At room temperature the ML-estimated band gap of CeOI0.9F0.1 is approximately 1.09 electron volts.
At room temperature the ML-estimated band gap of NbSBr2.85Cl0.15 is approximately 1.66 electron volts.
At room temperature the ML-estimated band gap of CuCrS6O2 is approximately 1.76 electron volts.
At room temperature the ML-estimated incompressibility of Pna21 SrPH3IO4 is approximately 32.3 GPa.
At room temperature the ML-estimated static dielectric constant of NbNaCdO4 is approximately 15.9.
At room temperature the ML-estimated longitudinal sound speed of Pnma NiZr2As5 is approximately 4.38 mm/μs.
At room temperature the ML-estimated elastic constant C11 of RbSb2Hg2F11 is approximately 150 GPa.
At room temperature the ML-estimated shear modulus of FeRhNi is approximately 77 GPa.
At room temperature the ML-estimated band gap of Sn3.608Ge0.4P2.92 is approximately 0.96 electron volts.
At room temperature the ML-estimated incompressibility of AlSe is approximately 34.7 GPa.
At room temperature the ML-estimated total thermal conductivity of Cu3VTi3Se17 is approximately 0.81 W/(m K).
At room temperature the ML-estimated coefficient of linear thermal expansion of Ga13Sm (Fm-3c) is approximately 18 ppm/K.
At room temperature the ML-estimated shear modulus of ordered VGe0.5Si0.5 is approximately 92 GPa.
At room temperature the ML-estimated band gap of InFe2RbO5 is approximately 1.75 electron volts.
At room temperature the ML-estimated transverse sound velocity of Fe1.48Ga0.52O3 is approximately 3900 m/s.
At room temperature the ML-estimated formation enthalpy of KBaPH12O10 is approximately -1.5 eV per atom.